Estimated by a model fitted to DFT

ML-predicted r²SCAN+rVV10 run on I4/mmm WSi2(110) on Fm-3m Ir(111) finished: work of separation (WoS) = 5.4 J/m^2
ML-predicted r²SCAN+rVV10 run on film of Zr₂Ni(101) (I4/mcm) on ZnSb(010) (Pbca) (remark: this method failed a lab check: work of separation) finished: work of separation (WoS) = 2.6 J/m^2
ML-predicted r²SCAN+rVV10 run on Fm-3m LaMg3(100) on R3m Sb2TeSe2(0001) (remark: this method failed a lab check: work of separation) finished: work of separation (WoS) = 1.7 J/m^2
ML-predicted r²SCAN+rVV10 run on film of TiO₂(101) (I4₁/amd) on BiInO₃(010) (Pna2₁) finished: work of separation (WoS) = 1.1 J/m^2